Machine-learning estimates, not calculations

diamond-cubic Ge (Fd-3m), interstitial Ni next to interstitial O / ML-estimated HSE06 / binding energy (positive if they attract) (Fermi level at the conduction band's bottom) 0.37 eV
4H-SiC, Ga(Si)-Cr(i) pair / ML-estimated HSE06 / binding energy (positive if they attract) (Ga_Si(-1) + Cr_i(0) → Ga_Si–Cr_i(-1)) 0.21 eV
2H-MoS2, In(Mo)-Sc(Mo) pair / ML-HSE06 / binding energy (positive if they attract) (between neutral defects) 0.02 eV
quartz (SiO2) (P3221, No. 154), F(i)-Na(i) pair / ML-HSE06 / binding energy (positive if they attract) (Fermi level at the valence band's top) -0.63 eV